Ca-Ag-Zn compound Ca3AgZn2 [Cmmm]
functional: ML-r2SCAN
reflectance at a wavelength of 633 nm: 57.7 %

Mg-Cu-Au compound Mg4CuAu3 [Pmm2]
functional: ML-r2SCAN
reflectance at a wavelength of 633 nm: 79.5 %

Y-Mg-Rh-Ag compound YMgRhAg [F-43m]
functional: ML-r2SCAN
reflectance at a wavelength of 633 nm: 60.3 %

Sn6PtGe (tin platinum germanide) [P-6m2]
functional: ML-r2SCAN
reflectance at a wavelength of 633 nm: 75.9 %

CaY2CSb [P4/mmm]
functional: ML-r2SCAN
reflectance at a wavelength of 633 nm: 29.4 %

Sc2IrAg2 [I4/mmm]
functional: ML-r2SCAN
reflectance at a wavelength of 633 nm: 52.7 %

HfSc15Ge21Pd7Pt28Au6 [P-6m2]
functional: ML-r2SCAN
reflectance at a wavelength of 633 nm: 50.8 %

LaHfAs2 (lanthanum hafnium arsenide) [R-3m]
functional: ML-r2SCAN
reflectance at a wavelength of 633 nm: 32.3 %

VCuIr2 [I4/mmm]
functional: ML-r2SCAN
reflectance at a wavelength of 633 nm: 61.7 %

ZrSc7In2Si (zirconium scandium indium silicide) [Cmcm]
functional: ML-r2SCAN
reflectance at a wavelength of 633 nm: 53.9 %

Y-Zr-Fe-Ag compound Y6Zr3Fe8Ag16 [Immm]
functional: ML-r2SCAN
reflectance at a wavelength of 633 nm: 58.2 %

TlPb4Se5 (thallium lead selenide) [I4/mmm]
functional: ML-r2SCAN
reflectance at a wavelength of 633 nm: 45.4 %

Ra2SrLa3P2 (radium strontium lanthanum phosphide) [R-3m]
functional: ML-r2SCAN+rVV10
reflectance at a wavelength of 633 nm: 35.1 %

Ca5Cu2Si2 [Cmce]
functional: ML-r2SCAN
reflectance at a wavelength of 633 nm: 45.9 %

Sc-Ti-Ag compound Sc5TiAg4 [Pmmn]
functional: ML-r2SCAN
reflectance at a wavelength of 633 nm: 50.8 %

TaZn3Ga4Ag10 [C2/m]
functional: ML-r2SCAN
reflectance at a wavelength of 633 nm: 70.5 %

CuNiTe3 (copper nickel telluride) [P21/m]
functional: ML-r2SCAN+rVV10
reflectance at a wavelength of 633 nm: 62.9 %

Sr-Rh-Ni compound Sr3Rh4Ni4 [I-43m]
functional: ML-r2SCAN
reflectance at a wavelength of 633 nm: 63.5 %

ScCuSn2 [F-43m]
functional: ML-r2SCAN
reflectance at a wavelength of 633 nm: 62.2 %

Ti-Zn-Al compound Ti2ZnAl5 [Pbam]
functional: ML-r2SCAN
reflectance at a wavelength of 633 nm: 48.3 %

La3S2Ge3 [Cmcm]
functional: ML-r2SCAN
reflectance at a wavelength of 633 nm: 37.7 %

Hf2SPd9 [Pmm2]
functional: ML-r2SCAN
reflectance at a wavelength of 633 nm: 51.3 %

Am2O2S [P-3m1]
functional: ML-r2SCAN
reflectance at a wavelength of 633 nm: 13.5 %

Mn2Al4Cu3Ni10Pt [C2]
functional: ML-r2SCAN
reflectance at a wavelength of 633 nm: 60.0 %